Surrogate-model predictions

| crystal | functional | remark | interfacial work of separation [J/m^2] |
|---|---|---|---|
| BaSnO₃ (110) on a TlBr (110) substrate | ML-estimated r2SCAN+rVV10 | - | 0.95 |
| Sr (101̄1) on a SrCl₂ (110) substrate | ML-estimated r2SCAN+rVV10 | this method failed a lab check: work of separation | 0.43 |
| Ba (110) in contact with WSi-ended W₅Si₃ (110) | ML-estimated r2SCAN+rVV10 | this method has passed no lab check, and failed one on pairs that react | 2.08 |
| BaNb₄O₆ (001) on a Sr₃P₄ (100) substrate | ML-estimated r2SCAN+rVV10 | this method failed a lab check: work of separation | 0.73 |
| MnBi (101̄0) on a ZrW₂ (110) substrate | ML-estimated r2SCAN+rVV10 | - | 2.81 |
| P6/mmm TaB2(0001) on P63/mmc Tc(10-10) | ML-estimated r2SCAN+rVV10 | - | 5.52 |
| P4/mmm TaRu(101) on Fm-3m Rh(111) | ML-estimated r2SCAN+rVV10 | - | 5.86 |
| CaTi₂O₄ (010) on a hexagonal GaN (101̄0) substrate | ML-estimated r2SCAN+rVV10 | this method failed a lab check: work of separation | 2.04 |
| Co₂MnGa (110) on a CoGe₂ (111) substrate | ML-estimated r2SCAN+rVV10 | - | 3.07 |
| Sr₃As₄ (010) on a CaP (101̄0) substrate | ML-estimated r2SCAN+rVV10 | - | 1.18 |
| Pm-3m VRh3(111) on P63/mmc Os(0001) | ML-estimated r2SCAN+rVV10 | - | 6.23 |
| Ti₃Ge (101) on a Fe (110) substrate | ML-estimated r2SCAN+rVV10 | - | 4.07 |
| TaNi₂ (001) on a Ni (110) substrate | ML-estimated r2SCAN+rVV10 | - | 4.29 |
| Zr (0001) on a V₃B₂ (100) substrate | ML-estimated r2SCAN+rVV10 | - | 5.06 |
| WC (101̄1) on a Sn (110) substrate | ML-estimated r2SCAN+rVV10 | - | 2.68 |
| ThN (100) on a RuO₂ (110) substrate | ML-estimated r2SCAN+rVV10 | - | 4.65 |